Machine-learning estimates, not calculations

Within surrogate r2SCAN+rVV10, a BeO (0001)A [P6<sub>3</sub>mc]/SmSI (0001) [R-3m] junction is found to have an ideal work of separation of 0.26 J/m^2.

Within surrogate r2SCAN+rVV10, Pd(111) on TiSi2(001) (C49 structure) (remark: this method has passed no lab check, and failed one on pairs that react) is found to have an ideal work of separation of 4.28 J/m^2.

P63/mmc Ti2GaN(0001) on Cmcm La3TaO7(110) was studied in surrogate r2SCAN+rVV10 (remark: this method failed a lab check: work of separation), where its ideal work of separation equals 1.71 J/m^2.

a PrB<sub>6</sub> (111) [Pm-3m]/K<sub>3</sub>P (10-10) [P6<sub>3</sub>/mmc] junction was studied in surrogate r2SCAN+rVV10 (remark: this method failed a lab check: work of separation), where its ideal work of separation equals 0.72 J/m^2.

P6/mmm BaAg5(10-10) on Im-3m Ta(110) was studied in surrogate r2SCAN+rVV10, where its ideal work of separation equals 2.75 J/m^2.

Within surrogate r2SCAN+rVV10, Fd-3m PrPt2(100) on Fm-3m La(100) is found to have an ideal work of separation of 3.03 J/m^2.

a TaC (100) [Fm-3m]/Mo<sub>3</sub>Te<sub>4</sub> (10-11) [R-3] junction was studied in surrogate r2SCAN+rVV10, where its ideal work of separation equals 1.07 J/m^2.

R-3m PtCoO2(01-12) on F-43m LiZnN(110) was studied in surrogate r2SCAN+rVV10 (remark: this method failed a lab check: work of separation), where its ideal work of separation equals 1.22 J/m^2.

a Pd<sub>7</sub>Se<sub>2</sub> (001) [P2<sub>1</sub>/c]/Pd<sub>2</sub>B (010) [Pnnm] junction was studied in surrogate r2SCAN+rVV10, where its ideal work of separation equals 3.13 J/m^2.

a Ta<sub>2</sub>C (10-10) [P-3m1]/RbAlF<sub>4</sub> (100) [P4/mbm] junction was studied in surrogate r2SCAN+rVV10 (remark: this method failed a lab check: work of separation), where its ideal work of separation equals 1.14 J/m^2.

Within surrogate r2SCAN+rVV10, a Zr<sub>2</sub>Si (101) [I4/mcm]/Hf (10-10) [P6<sub>3</sub>/mmc] junction is found to have an ideal work of separation of 3.47 J/m^2.

Within surrogate r2SCAN+rVV10, a MoB<sub>2</sub> (10-11) [R-3m]/Ti<sub>2</sub>N (110) [P4<sub>2</sub>/mnm] junction is found to have an ideal work of separation of 5.94 J/m^2.